Surrogate-model predictions

With ML-predicted HSE, we obtain for a defect pair of a potassium interstitial defect and a vacancy on the arsenic sublattice in zincblende GaAs a binding energy E_b (isolated defects minus complex) for Fermi level in the middle of the gap of 0.71 eV.

With estimated HSE, we obtain for a defect pair of a vacancy on the aluminum sublattice and a substitutional niobium impurity at the aluminum site in B3 AlAs a binding energy E_b (isolated defects minus complex) for (Nb_Al–V_Al)• from Nb_Al• + V_Al× of 1.01 eV.

With ML-estimated HSE, we obtain for a defect pair of a substitutional tin impurity at the silicon site and a substitutional arsenic impurity at the nitrogen site in beta-Si₃N₄ a binding energy E_b (isolated defects minus complex) for neutral pair from neutral constituents of 0.09 eV.

With ML-HSE, we obtain for C on O's site next to interstitial Fe in HfO2 (Pca21) a binding energy E_b (isolated defects minus complex) for (C_O–Feᵢ)× from C_O′ + Feᵢ• of 1.88 eV.

With ML-predicted HSE, we obtain for a defect pair of a substitutional strontium impurity at the carbon site and a substitutional beryllium impurity at the silicon site in 4H-SiC (P6₃mc) a binding energy E_b (isolated defects minus complex) for (Be_Si–Sr_C)′′ from Be_Si′′ + Sr_C× of 1.98 eV.

Calculations on As on N's site next to B on Al's site in wurtzite AlN (P63mc) with estimated HSE yield a binding energy E_b (isolated defects minus complex) for (As_N–B_Al)••• from As_N•• + B_Al• of 2.03 eV.

Calculations on a defect pair of a substitutional lithium impurity at the molybdenum site and a substitutional fluorine impurity at the sulfur site in 2H-MoS₂ with ML-HSE yield a binding energy E_b (isolated defects minus complex) for (F_S–Li_Mo)× from F_S• + Li_Mo′ of 2.05 eV.

With ML-predicted HSE, we obtain for Fe on W's site next to Hf on W's site in 2H-WS2 (P63/mmc) a binding energy E_b (isolated defects minus complex) for (Fe_W–Hf_W)× from Fe_W× + Hf_W× of 0.18 eV.

With ML-estimated HSE, we obtain for a defect pair of an oxygen interstitial defect and a substitutional zinc impurity at the gallium site in hexagonal GaN a binding energy E_b (isolated defects minus complex) for (Zn_Ga–Oᵢ)• from Zn_Ga× + Oᵢ• of 0.96 eV.

With ML-estimated HSE, we obtain for a defect pair of a substitutional silicon impurity at the hafnium site and a substitutional indium impurity at the hafnium site in ordered Hf₀.₅Zr₀.₅O₂ (Pc) (ordered arrangement of the alloy atoms) a binding energy E_b (isolated defects minus complex) for (In_Hf–Si_Hf)• from In_Hf× + Si_Hf• of 0.44 eV.

With estimated HSE, we obtain for a defect pair of a substitutional sodium impurity at the gallium site and a substitutional arsenic impurity at the antimony site in zincblende GaSb a binding energy E_b (isolated defects minus complex) for Fermi level in the middle of the gap of 0.35 eV.

Calculations on a defect pair of a substitutional sodium impurity at the beryllium site and a substitutional indium impurity at the beryllium site in bromellite (BeO) with surrogate HSE yield a binding energy E_b (isolated defects minus complex) for (In_Be–Na_Be)′′ from In_Be′ + Na_Be′ of -0.17 eV.

Calculations on Au on Ge's site next to Si on Ge's site in diamond-cubic Ge (Fd-3m) with ML-HSE yield a binding energy E_b (isolated defects minus complex) for (Au_Ge–Si_Ge)′′ from Au_Ge′′ + Si_Ge× of -0.06 eV.

With ML-predicted HSE, we obtain for a defect pair of a substitutional sulfur impurity at the oxygen site and a substitutional hafnium impurity at the silicon site in alpha-quartz SiO₂ a binding energy E_b (isolated defects minus complex) for (Hf_Si–S_O)•• from Hf_Si× + S_O•• of 1.87 eV.

With ML-estimated HSE, we obtain for a defect pair of a substitutional oxygen impurity at the phosphorus site and a substitutional magnesium impurity at the gallium site in zincblende GaP (F4̄3m) a binding energy E_b (isolated defects minus complex) for neutral pair from neutral constituents of 2.76 eV.

Calculations on a defect pair of a copper interstitial defect and a substitutional tantalum impurity in Si-I with estimated HSE yield a binding energy E_b (isolated defects minus complex) for neutral pair from neutral constituents of 0.7 eV.

Calculations on a defect pair of a substitutional tin impurity at the gallium site and a substitutional molybdenum impurity at the gallium site in monoclinic Ga₂O₃ with estimated HSE yield a binding energy E_b (isolated defects minus complex) for (Mo_Ga–Sn_Ga)•••• from Mo_Ga••• + Sn_Ga• of -1.07 eV.

Calculations on C on B's site next to In on B's site in BN (F-43m) with ML-HSE yield a binding energy E_b (isolated defects minus complex) for (C_B–In_B)• from C_B• + In_B× of 0.29 eV.

With surrogate HSE, we obtain for a defect pair of interstitial oxygen and a substitutional manganese impurity at the indium site in bixbyite In₂O₃ a binding energy E_b (isolated defects minus complex) for neutral pair from neutral constituents of 0.73 eV.

Calculations on a defect pair of a substitutional nitrogen impurity at the oxygen site and a substitutional manganese impurity at the zirconium site in m-ZrO₂ with surrogate HSE yield a binding energy E_b (isolated defects minus complex) for (Mn_Zr–N_O)••• from Mn_Zr× + N_O••• of 1.74 eV.

Calculations on a defect pair of a substitutional tungsten impurity and a substitutional phosphorus impurity in cubic diamond (C) with estimated HSE yield a binding energy E_b (isolated defects minus complex) for neutral pair from neutral constituents of 1.35 eV.

With ML-predicted HSE, we obtain for a defect pair of a lithium interstitial defect and a substitutional tungsten impurity at the aluminum site in corundum (Al₂O₃) a binding energy E_b (isolated defects minus complex) for (W_Al–Liᵢ)•• from W_Al• + Liᵢ• of -0.28 eV.

Calculations on a defect pair of a substitutional selenium impurity at the oxygen site and a substitutional potassium impurity at the zinc site in B4 ZnO with ML-estimated HSE yield a binding energy E_b (isolated defects minus complex) for (K_Zn–Se_O)′ from K_Zn′ + Se_O× of -0.07 eV.

With estimated HSE, we obtain for a defect pair of a substitutional phosphorus impurity at the silicon site and a substitutional boron impurity at the hafnium site in hafnon (HfSiO₄) a binding energy E_b (isolated defects minus complex) for Fermi level at the valence band maximum of -0.03 eV.

Calculations on a defect pair of a substitutional beryllium impurity at the gallium site and a substitutional barium impurity at the indium site in CuAu-type In₀.₅Ga₀.₅As (ordered arrangement of the alloy atoms) with ML-HSE yield a binding energy E_b (isolated defects minus complex) for (Ba_In–Be_Ga)′ from Ba_In× + Be_Ga′ of 0.35 eV.

Calculations on Ba on Mg's site next to F on O's site in MgO (Fm-3m) with surrogate HSE yield a binding energy E_b (isolated defects minus complex) for (Ba_Mg–F_O)• from Ba_Mg× + F_O• of 0.33 eV.

With surrogate HSE, we obtain for a defect pair of a substitutional phosphorus impurity at the lanthanum site and a substitutional gallium impurity at the lanthanum site in hexagonal La₂O₃ (P3̄m1) a binding energy E_b (isolated defects minus complex) for (Ga_La–P_La)′′′′′ from Ga_La′′ + P_La′′′ of 0.05 eV.

Calculations on a defect pair of a substitutional sodium impurity at the tin site and a substitutional cadmium impurity at the tin site in alpha-SnO with estimated HSE yield a binding energy E_b (isolated defects minus complex) for neutral pair from neutral constituents of 0.23 eV.

With estimated HSE, we obtain for a defect pair of a substitutional tin impurity at the germanium site and a substitutional bismuth impurity at the germanium site in zincblende Si₀.₅Ge₀.₅ (F4̄3m) (ordered arrangement of the alloy atoms) a binding energy E_b (isolated defects minus complex) for (Bi_Ge–Sn_Ge)• from Bi_Ge• + Sn_Ge× of -0.03 eV.